Approximate values from a learned model (not calculations)

Calculations on the a-HfO2/NbTi interface, with 7 O/nm² at the interface with ML-r²SCAN (remark: a learned potential made the glass) yield a unrelaxed work of separation of 3.28 J/m². Calculations on the a-HfSiO4/crystalline Nb3Pt interface, with 7 O/nm² at the interface with ML-r²SCAN (remark: a learned potential made the glass) yield a unrelaxed work of separation of 1.73 J/m². Calculations on the a-SiO2/Be3Tl interface with ML-r²SCAN (remark: a learned potential made the glass) yield a unrelaxed work of separation of 0.78 J/m². With ML-r²SCAN, we obtain for crystalline W3TaN4 on amorphous HfO2 with 7 O/nm² between them (remark: a learned potential made the glass) a unrelaxed work of separation of 4.09 J/m². Calculations on the a-Al2O3/Be3Au interface with ML-r²SCAN (remark: a learned potential made the glass) yield a unrelaxed work of separation of 2.63 J/m². With ML-r²SCAN, we obtain for the a-HfSiO4/crystalline Ir3Ni interface, with 7 O/nm² at the interface (remark: a learned potential made the glass) a unrelaxed work of separation of 0.83 J/m². Calculations on the a-Al2O3/Mg3Ba interface, with 7 O/nm² at the interface with ML-r²SCAN (remark: a learned potential made the glass) yield a unrelaxed work of separation of 2.40 J/m². With ML-r²SCAN, we obtain for the a-Al2O3/Mo3Co interface, with 7 O/nm² at the interface (remark: a learned potential made the glass) a unrelaxed work of separation of 1.81 J/m².